{"formula": "FeCoNi₂₄Ag₃Pt₃", "sg": "Pm", "case": "(010)-oriented surface", "xc": "an ML model of the study of adsorption in HSE06 (starting from r²SCAN's structures)", "E_ads(H) from HSE06 [eV]": -0.69}
{"formula": "Re3Ru on amorphous ZrO2 with 2 O/nm² between them", "xc": "ML-r²SCAN", "remark": "a learned potential made the glass; this method failed a lab check", "metal gate effective work function [eV]": 4.42}